Q: What does ML-r2SCAN give for Rh7Sn3B2 [R-3m]?
A: The shear modulus of elasticity is 72 GPa.

Task: estimate the ML-r2SCAN result for Dy3SiS2 [Immm].
Answer: shear modulus of elasticity 60 GPa